- ordered AlSb0.25As0.75 (P-43m, no. 215), Al-site Mg (Mg_Al): ML-DD-RSH-CAM (remark: further charges may be stable) (1-/0) CTL above the VBM 0.15 eV